Surrogate-model predictions

Calculations on CrB-type NiB(010) deposited on tetragonal NbP(001) with surrogate r2SCAN+rVV10 yield a work of separation W_sep of 3.9 J m⁻². Calculations on B1 ThSe(100) deposited on stannite-type Cu₂CdSnTe₄(001) with surrogate r2SCAN+rVV10 (remark: this method failed a lab check: work of separation) yield a work of separation W_sep of 1.2 J m⁻². Calculations on body-centered cubic V(100) deposited on rhombohedral Ti₈C₅(011̄2) with surrogate r2SCAN+rVV10 yield a work of separation W_sep of 4.9 J m⁻². With surrogate r2SCAN+rVV10, we obtain for P-62m Pt2Ge(10-10) on Pm-3m TlBr(110) (remark: this method failed a lab check: work of separation) a work of separation W_sep of 0.8 J m⁻². Calculations on Cmcm TaB(111) on P42/mnm RuO2(110) with surrogate r2SCAN+rVV10 yield a work of separation W_sep of 3.7 J m⁻². With surrogate r2SCAN+rVV10, we obtain for tetragonal Pd₄Se(100) deposited on hexagonal PbI₂(0001) (remark: this method failed a lab check: work of separation) a work of separation W_sep of 0.9 J m⁻². Calculations on cubic Cu₃Au(110) deposited on rhombohedral NaInS₂(101̄4) with surrogate r2SCAN+rVV10 (remark: this method failed a lab check: work of separation) yield a work of separation W_sep of 1.3 J m⁻². With surrogate r2SCAN+rVV10, we obtain for PtSi(011) with a Li(110) overlayer (remark: this method has passed no lab check, and failed one on pairs that react) a work of separation W_sep of 2.5 J m⁻². With surrogate r2SCAN+rVV10, we obtain for orthorhombic Bi₂O₂S(110) deposited on orthorhombic Cu₂CdGeS₄(010) a work of separation W_sep of 0.5 J m⁻². With surrogate r2SCAN+rVV10, we obtain for Au(111) on Si-ended Ti3SiC2(0001) (312 MAX structure) (remark: this method has passed no lab check, and failed one on pairs that react) a work of separation W_sep of 2.8 J m⁻². With surrogate r2SCAN+rVV10, we obtain for cubic ScAl₃(110) deposited on bct In(001) a work of separation W_sep of 1.8 J m⁻². Calculations on tetragonal CdSnAs₂(100) deposited on stannite-type Cu₂CdSnTe₄(001) with surrogate r2SCAN+rVV10 yield a work of separation W_sep of 0.5 J m⁻².